Machine-learned estimates follow: all values approximate what the named method would give, and none is a calculation or measurement. Some random noise has been added.

The surrogate r2SCAN functional places the segregation energy for C substituting for Si where TiB meets Si(110) (remark: an idealized interface) at -0.8 eV.
Surrogate r2SCAN puts the bulk-to-interface segregation energy for interstitial Pt located at the Si(110)/TaRh3 boundary (remark: an idealized interface) at about -1.3 eV.
Question: For an interface between Pt2Si and SiGe(110) containing a single F interstitial (remark: an idealized interface), what is the segregation energy in surrogate r2SCAN? Answer: about -0.1 eV.
As for interstitial S at the boundary between Si(110) and a film of SrGe (remark: an idealized interface), the segregation energy per dopant atom with surrogate r2SCAN comes out at -4.7 eV.
Surrogate r2SCAN puts the interface segregation energy (referenced to the dopant inside the semiconductor, negative if the best interface site attracts it) for a single N interstitial at the interface that Si(001) forms with V3Ir (remark: an idealized interface) at about -2.1 eV.
Checked the surrogate r2SCAN bulk-to-interface transfer energy (dopant energy at the best interface site minus that in the semiconductor) for the Cl_i defect placed at the Mo2C-on-SiGe(001) interface (remark: an idealized interface) and got -2.78 eV.
Next is Ge substituting for Si at the boundary between Si(110) and a film of VNi3 (remark: an idealized interface), where surrogate r2SCAN puts the interfacial dopant segregation energy at 0.06 eV.
Result for a single Hf interstitial at the plane of contact between GdSi2 and Ge(001) (remark: an idealized interface), surrogate r2SCAN level, interfacial segregation energy: -2.42 eV.
At the surrogate r2SCAN level, the minimum segregation energy (interface minus semiconductor interior, at the most favourable site) for the Sn-on-Ge substitution sitting between the C49-TiSi2 (C49) film and the Ge(111) surface (remark: an idealized interface) is -0.13 eV.
